Surrogate-model predictions

Im-3m W(110) on Aea2 Si2CN4(100)
functional: surrogate r2SCAN+rVV10
remark: this method failed a lab check: work of separation
ideal work of separation (W_sep): 2.26 J m-2

LiZnP(110) covered by LiF(100)
functional: surrogate r2SCAN+rVV10
ideal work of separation (W_sep): 0.45 J m-2

Fm-3m Au(100) on Pm-3m ZrRu(111)
functional: surrogate r2SCAN+rVV10
ideal work of separation (W_sep): 3.34 J m-2

PdHg(101) covered by Cu(111)
functional: surrogate r2SCAN+rVV10
ideal work of separation (W_sep): 2.62 J m-2

Cr(110) on CaMoO4(112) (scheelite structure)
functional: surrogate r2SCAN+rVV10
remark: this method failed a lab check: a work of adhesion's change between two substrates
separation work: 1.43 J m-2

Fe₄N(110) covered by ScB₂(101̄1)
functional: surrogate r2SCAN+rVV10
ideal work of separation (W_sep): 3.94 J m-2

Ga(010) on Ti-ended Ti2SC(0001) (211 MAX structure)
functional: surrogate r2SCAN+rVV10
remark: this method has passed no lab check, and failed one on pairs that react
separation work: 3.45 J m-2

Rb₂ZnCl₄(001) covered by Ti₅Se₄(100)
functional: surrogate r2SCAN+rVV10
remark: this method failed a lab check: work of separation
ideal work of separation (W_sep): 0.49 J m-2

LaMg(110) covered by monoclinic MoO₂(100)
functional: surrogate r2SCAN+rVV10
ideal work of separation (W_sep): 2.53 J m-2

Pt(111)/CrB-structured VB(111) interface
functional: surrogate r2SCAN+rVV10
remark: this method has passed no lab check, and failed one on pairs that react
separation work: 4.87 J m-2

Sb₂Te₃(0001) covered by HgIn(011̄2)
functional: surrogate r2SCAN+rVV10
remark: this method failed a lab check: work of separation
ideal work of separation (W_sep): 0.5 J m-2

Na(111) covered by Pd(111)
functional: surrogate r2SCAN+rVV10
ideal work of separation (W_sep): 1.96 J m-2

Pm-3m PdCu3(100) on P-3m1 Ag2BaS2(0001)
functional: surrogate r2SCAN+rVV10
remark: this method failed a lab check: work of separation
ideal work of separation (W_sep): 1.56 J m-2

ZnP₂(001) covered by HfIr₃(100)
functional: surrogate r2SCAN+rVV10
remark: this method failed a lab check: work of separation
ideal work of separation (W_sep): 3.01 J m-2

Os(101̄1) covered by YAg(110)
functional: surrogate r2SCAN+rVV10
ideal work of separation (W_sep): 3.85 J m-2

Al₂TiO₅(011) covered by TiSi₂(001) (Cmcm)
functional: surrogate r2SCAN+rVV10
remark: this method failed a lab check: work of separation
ideal work of separation (W_sep): 0.84 J m-2

P-6m2 GaSe(0001) on P-3m1 Ba5Ta4O15(0001)
functional: surrogate r2SCAN+rVV10
ideal work of separation (W_sep): 0.29 J m-2

Na₃AgO₂(001) covered by YRh₂(100)
functional: surrogate r2SCAN+rVV10
remark: this method failed a lab check: work of separation
ideal work of separation (W_sep): 2.13 J m-2

NaBr(100) covered by SmRh(111)
functional: surrogate r2SCAN+rVV10
remark: this method failed a lab check: work of separation
ideal work of separation (W_sep): 0.64 J m-2

NbC(100) covered by Ru₅Si₃(010)
functional: surrogate r2SCAN+rVV10
ideal work of separation (W_sep): 2.95 J m-2

LaSn₃(110) covered by TaO₂(110)
functional: surrogate r2SCAN+rVV10
ideal work of separation (W_sep): 1.52 J m-2

Nb₃Ge(111) covered by Ta₄AlC₃(0001)
functional: surrogate r2SCAN+rVV10
ideal work of separation (W_sep): 3.9 J m-2

LaRh(010) covered by monoclinic MoO₂(010)
functional: surrogate r2SCAN+rVV10
ideal work of separation (W_sep): 1.91 J m-2

Li₃Sb(111) covered by Zr₃Al₃C₅(0001)
functional: surrogate r2SCAN+rVV10
remark: this method failed a lab check: work of separation
ideal work of separation (W_sep): 1.24 J m-2

TaSi₂(0001) covered by TaGe₂(101̄1)
functional: surrogate r2SCAN+rVV10
ideal work of separation (W_sep): 3.1 J m-2

TiSi₂(010) (Cmcm) covered by Pt(110)
functional: surrogate r2SCAN+rVV10
ideal work of separation (W_sep): 4.84 J m-2

Ir(001)/lithiophosphate-structured Li₃PO₄(110) interface
functional: surrogate r2SCAN+rVV10
remark: this method failed a lab check: a work of adhesion's change between two substrates
separation work: 0.66 J m-2

Pm-3m TiRe(100) on I-42m Cu2ZnSiTe4(103)
functional: surrogate r2SCAN+rVV10
remark: this method failed a lab check: work of separation
ideal work of separation (W_sep): 3.05 J m-2

CuAu₃(111) covered by Ti₂O(0001)
functional: surrogate r2SCAN+rVV10
ideal work of separation (W_sep): 4.43 J m-2

CuMnAs(100) covered by tetragonal MoO₂(100)
functional: surrogate r2SCAN+rVV10
ideal work of separation (W_sep): 1.3 J m-2

Im-3m Ta(111) on Fm-3m Co2MnSi(111)
functional: surrogate r2SCAN+rVV10
ideal work of separation (W_sep): 4.93 J m-2

VFeSb(110) covered by NaLuS₂(101̄4)
functional: surrogate r2SCAN+rVV10
ideal work of separation (W_sep): 0.87 J m-2